{"formula": "Au₃Cu/4H-SiC(0001̄)", "xc": "ML-r2SCAN with HSE06 band edges", "remark": "this method failed a lab check", "n-type Schottky barrier [eV]": 1.29}
{"formula": "CuAl2 on CdSe(10-10)", "xc": "ML-r2SCAN with HSE06 band edges", "remark": "this method failed a lab check", "n-type Schottky barrier [eV]": -0.24}